Values estimated by a neural network for real and hypothetical materials (not first-principles results)

When O on As's site in MgIn2Ga4As4SeS3 (R3m) (in the growth that favours it most) is calculated with ML-r²SCAN with HSE06 band edges (remark: further charges may be stable), the ΔHf (EF = E_VBM + Eg/2) is 2.28 eV.

When a lutetium vacancy defect (VLu) in C-type lutetium oxide is calculated with an ML model of the study of a defect (r²SCAN, against HSE06's band edges, with one trapped carrier's self-interaction removed) (remark: further charges may be stable), the formation energy of the defect with the Fermi level at mid-gap, under growth conditions that favour it is 2.40 eV.